Properties predicted by machine learning for possibly hypothetical materials (not first-principles results)

- orthorhombic O8RhSr4Ta [Cmmm], H_{i} defect: ML-HSE06 (remark: further charges may be stable) (0/-1) acceptor level above the valence band 2.61 eV
- amorphous Ta75Ge21In4 oxide: ML-r2SCAN+rVV10 (remark: a learned potential made the glass) density 6.79 g/cm3
- monoclinic Hf2K2S5 [C2/c], La_{K} defect, at the chemical potential limit most favorable to the defect: ML-r2SCAN+rVV10 with HSE06 band edges (remark: further charges may be stable) defect formation enthalpy with the Fermi energy at midgap -1.00 eV
- trigonal Ce8O20Pt2Zr [P-31m]: ML-r²SCAN rigidity modulus 71 GPa
- orthorhombic BiMg2RbTe [Pnma]: ML-HSE06 high-frequency dielectric constant 6.78
- Ca(111) on OsB2(110) (ruthenium diboride structure): ML-r2SCAN+rVV10 (remark: this method failed a lab check) work of separation 2.90 J m⁻²
- SrZn2P2(0001) covered by MoSe2(0001): ML-r2SCAN+rVV10 with HSE06 band edges VBO (MoSe2 relative to SrZn2P2) -0.60 eV
- amorphous Al83Si15Ta2 oxide: an ML model of a learned potential density 2.98 g/cm3